Estimates, from a fitted model

Table. ML-estimated volume per atom [Å³].
FeH16Se8S8Cl4O20 is 14.4
Ta1.9Sb0.1NiO6 is 11.2
RbHg2PO4 is 17.7
cubic Cs0.96Rb0.04F (Fm-3m, No. 225) is 27
TlH2C4O4 is 12.0
LiY3SnS7 is 21
V6Fe4Ni3O24 is 11.8
KH5Al2As2O11 is 10.2
NaAg3(RuO3)2 is 12.7
Cr3InF12 is 12.7
Pb10Cu5As10Te29 is 30
KCoV3O9 is 14.5
GeH8PtC2F3 is 10.2
TmB3N4 is 9.1
Ca6Ge6S19 is 23
Rb0.03K2.97YP2O8 is 14.7
monoclinic Li2HClO (P2_1/m, No. 11) is 12.5
H6N2O2PdZr4 is 9.9
Mg2H4Si5OClN is 15.8
BaTlPS4 is 27
Cs3H7Ru is 20
GdTe5InCd2 is 32
RbZnFeCl6 is 27
C9H9Br5O is 14.3
Sr5Ho8Zn4O21 is 13.4
ClO2Li3 is 12.3
Li3AlBi2O6 is 12.3
NaHgF3 is 14.3